Machine-learning estimates, not calculations

compound & symmetry & system & theory & E$_{bind}$ (neutral pair from neutral constituents, isolated defects minus complex) [eV] \\
\hline
monoclinic hafnium oxide & P2$_1$/c & F in an interstitial position neighboring Li in an interstitial position (F$_{\mathrm{i}}$–Li$_{\mathrm{i}}$) & estimated DFT-HSE06 & 4.83 \\
zinc-blende ZnSe & F-43m & Cr in an interstitial position neighboring F in an interstitial position (Cr$_{\mathrm{i}}$–F$_{\mathrm{i}}$) & ML-estimated DFT-HSE06 & 2.07 \\